Estimates, from a fitted model

# ML-estimated thermionic work function [eV]; ML-estimated bulk modulus K [GPa]; ML-estimated highest optical phonon frequency [cm⁻¹]; ML-estimated formation enthalpy [eV/atom]
Pr2Ta0.1B4.9: 2.51 133 880 -0.56
SrSc2Au2: 3.06 67 190 -0.68
Cd0.49Zn0.51Se: 4.88 58 220 -0.78
CrO: 4.33 150 430 -1.9
TaCo: 4.56 243 270 -0.23
HfO1.8Se0.2: 4.92 190 710 -3.6
CeRu0.258Co1.462P2: 3.99 120 410 -1.1
Zr5P2: 3.48 133 370 -1.1
LaB5.8Ni0.06: 2.93 173 1200 -0.55
ZrS0.27Se1.73: 5.31 37.3 300 -1.5
TbTeCl: 4.63 47.0 220 -2.0
La0.1Sr0.9B6: 2.94 163 1200 -0.47
BiPt2: 4.61 164 170 -0.16
ZrTe0.3Se1.7: 5.22 36.8 260 -1.4
Fe0.9Co0.1: 4.33 157 310 -0.02
Fm-3m Mo23C6: 4.39 303 560 -0.08
Rh0.3Ir0.7S1.9: 5.32 143 450 -0.52
Na2CeN2: 2.68 75 540 -0.9
TlBi0.23Sb0.77Te2: 4.77 35.2 120 -0.23
Ti5Si1.8Al1.2: 4.02 130 450 -0.63
TlBi0.49Sb0.51Te2: 4.76 34.6 110 -0.24
Rb2Ti6O13: 4.13 125 920 -3.2
Ti7N6: 3.13 259 610 -1.8
Rh5C2: 4.89 257 630 0.01
CsMgH3: 3.14 20.4 1100 -0.35
AlSe: 5.36 30.1 440 -1.0
Pb2SBr2: 4.62 26.1 220 -0.77